NdAu2In4 (Pnma, No. 62) was studied in ML-r2SCAN meta-GGA, where its interband contribution to ε_2 at 2 eV equals 31.0. Within ML-r2SCAN meta-GGA, V2Pt9Sb (P4/mmm, No. 123) is found to have an interband contribution to ε_2 at 2 eV of 34.5. Within ML-r2SCAN meta-GGA, Ni12IrGe3 (P4/mmm) is found to have an interband contribution to ε_2 at 2 eV of 25.3. Within ML-r2SCAN meta-GGA, Nb2V3Ta (R-3m, No. 166) is found to have an interband contribution to ε_2 at 2 eV of 38.2. Within ML-r2SCAN meta-GGA, YNi4Au8 (I4/mmm, No. 139) is found to have an interband contribution to ε_2 at 2 eV of 18.7. Within ML-r2SCAN meta-GGA, V8Zn2CrSi6W3 (I4/mmm, No. 139) is found to have an interband contribution to ε_2 at 2 eV of 24.3. Au2AgAs (P4/mmm, No. 123) was studied in ML-r2SCAN meta-GGA, where its interband contribution to ε_2 at 2 eV equals 20.4. Within ML-r2SCAN meta-GGA, Ta6HRh (P-31c, No. 163) is found to have an interband contribution to ε_2 at 2 eV of 31.2. Within ML-r2SCAN meta-GGA, Sr4RuAu3 (Pm, No. 6) is found to have an interband contribution to ε_2 at 2 eV of 13.5. Zr10Al3Ga15Co2 (Pnna, No. 52) was studied in ML-r2SCAN meta-GGA, where its interband contribution to ε_2 at 2 eV equals 24.0. Ru4In3B2 (P4/mmm, No. 123) was studied in ML-r2SCAN meta-GGA, where its interband contribution to ε_2 at 2 eV equals 15.4. Hf2Ga4Al5 (P-1, No. 2) was studied in ML-r2SCAN meta-GGA, where its interband contribution to ε_2 at 2 eV equals 33.5. Ca4AuIn (P2_1/m, No. 11) was studied in ML-r2SCAN meta-GGA, where its interband contribution to ε_2 at 2 eV equals 11.7. HfAgCuIn (F-43m, No. 216) was studied in ML-r2SCAN meta-GGA, where its interband contribution to ε_2 at 2 eV equals 16.0. Ni4InIr2 (P222_1, No. 17) was studied in ML-r2SCAN meta-GGA, where its interband contribution to ε_2 at 2 eV equals 24.7. Within ML-r2SCAN meta-GGA, Ba2Ir6BSb (R-3m, No. 166) is found to have an interband contribution to ε_2 at 2 eV of 19.5.